Rough figures, taken from calculations and perturbed at random.

If you need the trap level E$_t$ − E$_v$ (+1/0) for a pair made of a substitutional Zn impurity and a C interstitial defect (Zn$_{\mathrm{Si}}$–C$_{\mathrm{i}}$) in Si (remark: Zn_Si–C_i(+1) can rearrange into a lower defect; Zn_Si–C_i(+1) has rearranged away from the named sites; the host may rearrange around Zn_Si–C_i(+1); Zn_Si–C_i(0) can rearrange into a lower defect; Zn_Si–C_i(0) has rearranged away from the named sites; the host may rearrange around Zn_Si–C_i(0); Zn_Si–C_i can rearrange into a lower defect), approximate HSE06 gives 0.51 eV.
If approximate PBE0 is used for C on O's site next to La on Hf's site in HfO2 (Pca21) (remark: the host may rearrange around C_O–La_Hf(+5); C_O–La_Hf(+5) may not be converged), the resulting trap level E$_t$ − E$_v$ (+5/+1) is 3.47 eV.
The approximate r2SCAN result for the trap level E$_t$ − E$_v$ (+3/+1) of C on O's site next to interstitial Ga in β-Ga2O3 (C2/m) is 0.34 eV.
In the approximate r2SCAN description of a pair made of a Mg substitutional on Si and a Ti substitutional on Si (MgSi–TiSi) in β-Si$_3$N$_4$, the trap level E$_t$ − E$_v$ (-1/-2) is 0.74 eV.
Based on approximate r2SCAN, the trap level E$_t$ − E$_v$ (+1/0) for a pair made of a C substitutional on B and a C substitutional on B (CB–CB) in h-BN is estimated at about 4.0 eV.
The entry for a pair made of an As substitutional on Si and a N substitutional on C (AsSi–NC) in 4H-SiC (P6$_3$mc, hexagonal) records the approximate r2SCAN trap level E$_t$ − E$_v$ (+1/0) as about 1.9 eV.
Entry for a pair made of a Ca substitutional on Hf and a Ca substitutional on Hf (CaHf–CaHf) in baddeleyite-type HfO$_2$ (remark: the host may rearrange around Ca_Hf–Ca_Hf(-2)): approximate r2SCAN trap level E$_t$ − E$_v$ (-2/-4) = 1.09 eV.
The approximate HSE06 trap level E$_t$ − E$_v$ (+1/0) for a C interstitial defect (C$_{\mathrm{i}}$) in Si is about 0.22 eV.
Approximate HSE06 predicts the trap level E$_t$ − E$_v$ (-2/-3) for In on Hf's site next to Ti on Hf's site in monoclinic HfO2 (P21/c) to be 6.20 eV.
Q: What is the approximate PBE0 trap level E$_t$ − E$_v$ (+3/+2) for C on O's site next to a vacancy of O in HfO2 (Pca21)? A: about 3.2 eV.
With the approximate PBE0 functional, the trap level E$_t$ − E$_v$ (+2/+1) for a pair made of a Li substitutional on Ga and a Sn substitutional on Ga (LiGa–SnGa) in monoclinic Ga$_2$O$_3$ works out to 1.41 eV.
The value we adopt for the approximate PBE0 trap level E$_t$ − E$_v$ (+1/0) of a pair made of a Zr substitutional on Si and a F interstitial defect (Zr$_{\mathrm{Si}}$–F$_{\mathrm{i}}$) in alpha-quartz SiO$_2$ (P3$_2$21, trigonal) (remark: Zr_Si–F_i(+1) can rearrange into a lower defect; Zr_Si–F_i can rearrange into a lower defect; the host may rearrange around Zr_Si–F_i(+1)) is about 1.3 eV.
